Machine-learning estimates, not calculations

α-Al2O3, nearest-neighbour pair of interstitial F and the S_O substitutional defect / estimated HSE06 (remark: shallow levels aren't counted) / transition level above valence band (+3/+2) 1.28 eV